Estimates, from a fitted model

# ML-estimated volume per atom [Å^3]; ML-estimated incompressibility [gigapascals]; ML-estimated enthalpy of formation [eV/at.]
Cu₃Lu₂RbSe₅ (space group Cmcm) | 22.6 48 -1.2
Y₃SbO₃ | 18.56 100 -3.1
Na₂P₃Si₂O₁₂ | 10.54 90 -2.7
Ag₂Se₄As₂O₇NH₁₀ | 12.94 24 -0.66
NbH₅C₃NBr₅ | 18.70 10 -0.42
Ru₃PbN | 13.74 210 0.16
F15Hf3Pr | 14.16 63 -4.1
InNb₀.₅Ta₀.₅O₄ | 11.94 190 -2.6
Zn₅As₂Se₁₂ | 24.6 33 -0.43
V₈S | 13.39 180 -0.30
Zn₂C | 11.80 140 0.15
K₅Li₂TbTlF₁₁ | 16.10 37 -3.1
Na₆Ce₂B₁₀MoO₂₅ | 12.10 51 -2.7
TaFePb₂O₅.₉₂S₀.₀₈ | 13.09 130 -2.0
Ca2Ag | 31.8 30 -0.23
HoMgIn | 24.8 59 -0.47
Ba₂V₆Os₂O₂₁ | 14.29 60 -2.3
In₀.₉₂Li₀.₀₈Se | 27.3 36 -0.63
GdAsSe | 22.7 80 -1.6
Rb₂PtSi₂ | 29.5 33 -0.37
rubidium hexabromoplatinate | 31.6 14 -1.2
Mg₀.₀₂₉Hf₀.₀₂₉Al₀.₈₄₇₈In₀.₀₉₄₂N | 11.11 190 -1.5
HoNi2Pb | 17.38 100 -0.43
FNdSe | 19.45 90 -3.2